# Output of a DFT surrogate for materials that may not exist

crystal & theory & remark & work of separation [J/m²] \\
\hline
MnSe₂ in bilayer form & ML-r2SCAN+rVV10 & this method failed a lab check & 0.316 \\
bilayer InSe & ML-r2SCAN+rVV10 & this method failed a lab check & 0.240 \\